# Predictions of a model fitted to DFT for real and hypothetical materials

FeTa3Se8 in Pmm2 by ML-r²SCAN+rVV10 → formation enthalpy -0.77 eV/atom
Ag2Ga2NpSe4 in C2/m, no. 12 by ML-r²SCAN+rVV10 → hole effective mass m_p* 0.71 m_e
Al2As6Ca5 in P6_1, no. 169 by ML-r²SCAN → mean κ_lat at room temperature with no phonon–isotope scattering (r2SCAN phonon BTE) 2.20 W/m·K
tetragonal BaAl2Te4(100) with a tetragonal Mn3Ga(001) overlayer by ML-r²SCAN+rVV10 with HSE06 band edges (remark: this method failed a lab check) → n-type barrier height 0.47 eV
InGaAs2(001) with a Ru2Si overlayer by ML-r²SCAN → interface energy 1.12 J/m2
a-Zr0.71Si0.16Ge0.13O1.263N0.491 by ML-r²SCAN+rVV10 (remark: a learned potential made the glass) → volumetric mass density 5.04 g/cm3
Al3BaTi9Zr2 in Cmcm, no. 63 by ML-r²SCAN → bulk elastic modulus 81 GPa
CuHfO3 in P2_1, no. 4, neutral vacant O site (Va_{O}), O-rich by ML-r²SCAN → formation enthalpy 3.22 eV
GaP/In0.1875Al0.8125As0.625Sb0.375 heterojunction grown on In0.375Al0.625As(001) by ML-HSE06 with spin–orbit coupling (remark: this method failed a lab check) → conduction-band edge of In0.1875Al0.8125As0.625Sb0.375 above that of GaP 0.54 eV
Ge2VY2(211) surface in P4/mbm, no. 127 by an ML model of the study of adsorption in HSE06 (starting from r²SCAN's structures) → energy of adsorption of OH from the Heyd–Scuseria–Ernzerhof (HSE06) functional -2.38 eV
B3CdH12Rb in R3, no. 146 by ML-r²SCAN → ε_s 5.03
amorphous SiO2/HfO2 with an oxide layer of 50% Ge and 50% V by ML-r²SCAN (remark: a learned potential made the glass; this method failed a lab check; the HfO2 is largely crystalline) → threshold voltage shift -0.179 V
Be2C2Si in Ibca, no. 73 by ML-HSE → predicted electronic band gap 1.73 eV
Pm-3m Fe4N(100) on Pnma Pt2Ge3(100) by ML-r²SCAN+rVV10 (remark: this method failed a lab check) → work of separation 3.54 J/m2
BaLi5 in R32, no. 155 by ML-r²SCAN → Drude plasma frequency 2.91 eV
PtCoAl5 in P4/mmm by ML-r²SCAN, from the Fermi surface → mean plasma energy ħω_p 5.43 eV
AgGaO8S2 in C2/m, no. 12 by ML-HSE → formation enthalpy -1.39 eV/atom
SnMo2O8 in P21/c by ML-vdW-DF3-opt2 → formation enthalpy -1.89 eV/atom
hexagonal MoTe2(0001)/cubic GaAs(110), lattice match 3 by ML-r²SCAN+rVV10 (remark: this method failed a lab check) → work of separation 0.27 J/m2
a-(ZnO)0.718(In2O3)0.205(Nb2O5)0.077 by ML-r²SCAN (remark: a learned potential made the glass) → static k value 16.7
As3Be2Ge2P(11-1) surface in C2, no. 5 by ML-r²SCAN → ionization potential 5.33 eV
Co70Y12B18 amorphous alloy by ML-r²SCAN (remark: a learned potential made the glass) → volumetric mass density 7.44 g/cm3
BiGaGeO7Zr in C2/m, no. 12, neutral vacant Ga site (Va_{Ga}), Ga-rich by ML-r²SCAN → formation enthalpy 8.27 eV
Ba2O5Sc2 in P4/mmm, no. 123 by ML-r²SCAN (remark: without LO-TO splitting) → maximum zone-center phonon frequency (no LO-TO splitting) 733 cm-1
InPtTe(010) surface in Pbca, no. 61 by ML-r²SCAN → E_surf 0.71 J/m2
NiAl(110) on an Al-terminated V2AlC(0001) substrate by ML-r²SCAN+rVV10 (remark: this method failed a lab check) → work of separation 3.08 J/m2
CdS0.3125Se0.6875/AlAs0.75Sb0.25 heterojunction grown on In0.875Al0.125As(001) by ML-HSE06 with spin–orbit coupling (remark: this method failed a lab check) → conduction-band edge of AlAs0.75Sb0.25 above that of CdS0.3125Se0.6875 0.80 eV
amorphous SiO2/HfO2 with an oxide layer of 75% Sn and 25% Al by ML-r²SCAN (remark: a learned potential made the glass; this method failed a lab check; the HfO2 is largely crystalline) → threshold voltage shift 0.023 V
SLi2SbO8 in Cmmm by ML-r²SCAN → bulk elastic modulus 92 GPa
Nb(110) on a LiF(110) substrate by ML-r²SCAN+rVV10 (remark: this method failed a lab check) → work of separation 0.71 J/m2
GeHfS4 in I-4, no. 82, vacant Ge site (Va_{Ge}), in the growth that favours it most by ML-r²SCAN with HSE06 band edges (remark: further charges may be stable) → defect formation energy at mid-gap 2.06 eV
ScZn5In2Ag2Pd3 in P4/mmm by ML-r²SCAN → Drude plasma frequency 5.57 eV